Machine-learning estimates, not calculations

{"formula": "SiC", "sg": "F-43m", "case": "-1 state of vacancy-assisted N on Si sites (with V_Si), 3C", "xc": "ML-r2SCAN", "activation energy for migration [eV]": 5.79}